# Predictions of a model fitted to DFT

With ML-r2SCAN meta-GGA, we obtain for Ir10Al6Ta17 (100) (space group P4_2/mbc) a work function Φ of 4.47 eV.
With ML-HSE06 hybrid DFT, we obtain for a Sr(H) center in TlH3S (space group Pmc2_1) (remark: further charges may be stable) a (0/1+) charge transition level above the VBM of 2.18 eV.